Output of a DFT surrogate for real and hypothetical materials.

We ran ML-r2SCAN on tetragonal MoV₂Hf [P4/mmm] and found that its estimated band gap is 0.00 eV.
We ran ML-r2SCAN+U on monoclinic PbEu(OH)₂Br₂ [Cm] and found that its mean electron effective mass is 0.47 electron masses.
We ran ML-HSE06 on the (112) face of tetragonal MgHfN₂ [I4₁/amd] (from the bulk band edges) and found that its ionization potential is 4.74 eV.
We ran ML-r2SCAN on paired Rb-on-Pa and Pa-on-Rb antisites in monoclinic Rb₃Sr₂PaO₆ [C2/m] (charge: 0) and found that its energy to exchange two nearby atoms is 3.51 eV.
When the (101) face of monoclinic LiZn₆O₁₂ [P2/m] is calculated with ML-r2SCAN, the surface energy is 0.60 J/m².
When full-Heusler Co₂FeAl(110)/tetragonal Ba₂PbO₄(001) is calculated with ML-r2SCAN+rVV10 with HSE06 band edges (remark: this method failed a lab check), the electron barrier is -0.15 eV.
We ran ML-r2SCAN+rVV10 on C20H20AgF6N4P [I-4] and found that its hole mass is 11.6 m_e.
We ran ML-r2SCAN+rVV10 with HSE06 band edges on the orthorhombic SrHfO₃(010)/monoclinic Y₂Si₂O₇(110) interface and found that its valence offset (film less substrate) is 0.64 eV.
We ran ML-HSE06 on amorphous Ge₀.₀₉Si₀.₁₃Sb₀.₂₆Se₀.₅₂ (remark: a learned potential made the glass) and found that its estimated gap without tail states is 1.92 eV.
When a neutral missing N atom in monoclinic Ti₅ZrN₃ [C2/m] (N-rich) is calculated with ML-r2SCAN, the formation energy is 4.47 eV.
When Cu3Au(111) on PbO(001) (litharge structure) is calculated with ML-r2SCAN+rVV10 (remark: this method failed a lab check), the work of separation is 0.70 J/m².
We ran ML-r2SCAN on monoclinic Sr₂Mo₂GeO₁₀ [Cm] and found that its static dielectric constant is 14.9.
We ran ML-r2SCAN+rVV10 on amorphous SiH (atomic ratio Si:H = 70:30, density 1.983 g/cm³) (remark: a learned potential made the glass) and found that its Young's modulus is 71 GPa.
We ran ML-r2SCAN+U and HSE06 on rhombohedral MnFe₂Sb₂(VO₄)₆ [R3̄] and found that its static dielectric constant is 10.0.
We ran ML-r2SCAN on Mg3TaPt12 [P4/mmm] and found that its plasma frequency is 4.18 eV.
We ran ML-r2SCAN+rVV10 with HSE06 band edges on 1L MoSe₂/RuO₂(110) (remark: this method failed a lab check) and found that its electron barrier is 1.40 eV.
We ran ML-HSE06 on tetragonal VLaMo₂O₈ [I4̄] and found that its estimated band gap is 1.84 eV.
When triclinic Al₃InGe₃Te₄Se₇ [P1̄] is calculated with ML-r2SCAN+rVV10, the mean electron effective mass is 0.79 electron masses.
When 1L GaTe/Ir(111) is calculated with ML-r2SCAN+rVV10, the unrelaxed work of separation is 1.23 J/m².
We ran ML-r2SCAN on hexagonal AcRh₃Sn₂ [P6/mmm] and found that its plasma frequency is 4.60 eV.
We ran ML-r2SCAN on tetragonal CaGe₂As₂ [P4₂mc] and found that its bulk modulus is 53 GPa.
We ran ML-r2SCAN on CaInGe [C2/m] and found that its estimated band gap is 0.00 eV.
We ran ML-r2SCAN on amorphous Al63As37 oxide (remark: a learned potential made the glass) and found that its formation energy is -2.69 eV/atom.
When rhombohedral FrBi(SeO₄)₂ [R3̄] is calculated with ML-r2SCAN (remark: without LO-TO splitting), the highest zone-center phonon frequency is 924 cm⁻¹.